Compound; Space group; Functional; Plasmonic quality factor −ε1/ε2 at 633 nm
Ti6ZnAs2; P-62m; ML-r2SCAN; 0.14